Rough figures, taken from calculations and perturbed at random

| Compound | Symmetry | System | Method | Remark | Result |
|---|---|---|---|---|---|
| wurtzite GaN | - | first-neighbour pair formed by F at an interstitial site and substitutional Be on the Ga site | approximate HSE06 | Be_Ga–F_i(+1) can rearrange into a lower defect; Be_Ga–F_i can rearrange into a lower defect; F_i can rearrange into a lower defect | binding energy for Be_Ga(0) + F_i(+1) → Be_Ga–F_i(+1) 1.15 eV |
| monoclinic ZrO2 | - | complex of a vacant O site and the Cl_O substitutional defect at nearest-neighbour separation | approximate HSE06 | - | (+3/+2) level measured from the valence band maximum 3.73 eV |
| 4H-SiC | - | Al at a site normally held by Si paired with Mg occupying one Si site at nearest-neighbour distance | approximate HSE06 | - | binding energy with pair and constituents neutral 1.02 eV |
| monoclinic HfO2 | - | nearest-neighbor pair of substitutional Sc on the Hf sublattice and Lu on the Hf site | approximate HSE06 | the host may rearrange around Lu_Hf–Sc_Hf(+2); the host may rearrange around Sc_Hf(+1) | fixed-charge binding energy for Lu_Hf(+1) + Sc_Hf(+1) → Lu_Hf–Sc_Hf(+2) 0.74 eV |
| SnO2 | - | interstitially diffusing F with charge -1, rutile | approximate r2SCAN | - | long-range migration barrier (along [0 0 1]) 0.07 eV |
| hexagonal La2O3 | - | Y on the La site beside F replacing an O atom | approximate HSE06 | - | transition level above valence band (+1/-1) 4.89 eV |
| rutile GeO2 | P42/mnm | nearest-neighbour pair of a single F atom replacing O and As occupying one Ge site | approximate HSE06 | - | binding energy (positive if they attract) (As_Ge(+1) + F_O(+1) → As_Ge–F_O(+2)) -0.53 eV |
| α-Al2O3 | - | Ga at a site normally held by Al with one Si atom in place of a host Al atom as its nearest neighbour | approximate HSE06 | some electrons of Ga_Al–Si_Al(-3) may be the host's own; some electrons of Ga_Al(-2) may be the host's own | binding energy (positive if they attract) (Ga_Al(-2) + Si_Al(-1) → Ga_Al–Si_Al(-3)) 0.86 eV |
| BAs | F-43m | Mo(i)^0, zinc-blende | approximate r2SCAN | In r2SCAN the search met a form with two or more host atoms on other elements' sites, 2.7 eV under the path's top | kinetic barrier to long-range diffusion (in all three dimensions) 3.38 eV |
| zinc-blende GaAs | - | Te_As-H_i complex | approximate HSE06 | - | energy lowering upon pairing, Te_As(+1) + H_i(-1) → Te_As–H_i(0) 1.08 eV |
| Hf0.5Zr0.5O2 in hafnia's polar orthorhombic form, with Hf and Zr in alternate (001) planes | - | F on O's site next to Sc on Hf's site | approximate HSE06 | - | ε(-1/-2) referenced to the valence band edge 5.39 eV |
| bulk 2H-WS2 | - | C on S's site next to Mo on W's site | approximate HSE06 | - | transition level for 0/-1 relative to the VBM 0.42 eV |
| α-quartz SiO2 | - | N on O's site next to interstitial H | approximate HSE06 | N_O–H_i(-2) is lower with its parts further apart | 0/-2 level relative to the VBM 7.59 eV |
| wurtzite AlN | - | Sc_Al substitutional defect and Li on the Al sublattice side by side | approximate HSE06 | - | fixed-charge binding energy for Li_Al(-2) + Sc_Al(0) → Li_Al–Sc_Al(-2) 0.23 eV |
| bixbyite In2O3 | Ia-3 | single Hf atom replacing In paired with N occupying one O site at nearest-neighbour distance | approximate HSE06 | Hf_In–N_O(+5) has rearranged away from the named sites; Hf_In–N_O(+5) may not be converged | binding energy of the complex formed via Hf_In(+1) + N_O(+4) → Hf_In–N_O(+5) -1.24 eV |
| bixbyite Y2O3 | - | complex of fluorine replacing an oxygen atom and a hydrogen interstitial | approximate HSE06 | - | binding energy of the -1 complex -0.23 eV |
| β-Si3N4 | - | Al on Si's site next to interstitial O | approximate HSE06 | the host may rearrange around Al_Si–O_i(-3); the host may rearrange around O_i(-2) | energy lowering upon pairing, Al_Si(-1) + O_i(-2) → Al_Si–O_i(-3) -0.86 eV |
| zinc-blende ZnSe | F-43m | In on Zn's site next to a vacancy of Se | approximate HSE06 | - | binding energy for E_F pinned at the valence band's top -1.26 eV |
| rhombohedral LaAlO3 | - | Si interstitial in charge state 0 | approximate r2SCAN | r2SCAN's barrier changed by -0.34 eV from the smaller supercell to the larger, so it may not be converged in the cell's size | rate-limiting migration barrier (in all three dimensions) 1.56 eV |
| alpha-Ge | - | missing Ge atom | approximate HSE06 | - | thermodynamic charge transition level (0/-1) from the valence band 0.65 eV |
| silicon | - | single Si vacancy and a single S atom replacing Si on neighbouring sites | approximate HSE06 | - | +1/0 charge-state transition energy above the VBM 1.05 eV |
| anatase TiO2 | I41/amd | nearest-neighbour configuration of Y on the Ti sublattice and Mg occupying one Ti site | approximate HSE06 | the host may rearrange around Mg_Ti–Y_Ti(+1); a lower state of Mg_Ti–Y_Ti(+1) may be missing; the host may rearrange around Mg_Ti–Y_Ti(0) | energy of the +1/0 transition above the valence band top 0.92 eV |
| zinc-blende SiGe | - | As on Si's site next to a vacancy of Ge, an ordered alloy | approximate HSE06 | As_Si–v_Ge(-2) can rearrange into a lower defect; As_Si–v_Ge(-3) can rearrange into a lower defect; at or just beyond a band edge in HSE06 | transition level above valence band (-2/-3) 0.87 eV |
| zinc-blende InP | - | S on P's site next to Zn on In's site | approximate HSE06 | - | binding energy of the neutral pair 0.99 eV |
| Y3Al5O12 | Ia-3d | interstitial P atoms with charge +5, garnet | approximate r2SCAN | - | diffusion barrier (in all three dimensions) 3.19 eV |
| GaP | - | -1 state of B interstitial, zinc-blende | approximate r2SCAN | - | migration barrier (in all three dimensions) 0.73 eV |
| c-BN | - | C on B's site next to interstitial H | approximate HSE06 | - | binding energy of the pair in charge state -2 2.39 eV |
| cubic GaSb | - | V_Ga defect as a nearest neighbour of Zn substituting for Ga | approximate HSE06 | - | transition level above valence band (-3/-4) 0.95 eV |
| zinc-blende CdTe | - | complex of Ga at a Cd site and substitutional In on the Cd sublattice | approximate HSE06 | - | E_B (neutral) 0.15 eV |
| crystalline InGaZnO4, with Ga and Zn ordered in rows | - | complex of one F atom in an interstitial position and Si at a site normally held by Ga at nearest-neighbour separation | approximate HSE06 | Si_Ga–F_i can rearrange into a lower defect; F_i can rearrange into a lower defect | complex binding energy for total charge +1 0.07 eV |
| β-Ga2O3 | - | beryllium on the gallium site next to indium at a gallium site | approximate HSE06 | - | binding energy (positive if they attract) (Fermi level at the host's own trapped hole's level) 0.01 eV |
| MgO | Fm-3m | migration of interstitial Sb, rock-salt, charge -1 | approximate r2SCAN | - | hopping barrier for long-range diffusion (in all three dimensions) 0.81 eV |